SrRe2Hg4Bi2O14 in #15
functional: ML-r2SCANh
static dielectric constant: 22.4

C8H9ClN4O in P-1
functional: ML-HSE06+D3
predicted VBM–CBM gap: 3.97 eV